Machine-learning estimates, not calculations

1. sinoite (disilicon dinitride oxide), pair made of a Sr substitutional on Si and Li in an interstitial position: ML-HSE06 (remark: shallow levels aren't counted) transition level above valence band (0/-1) 1.84 eV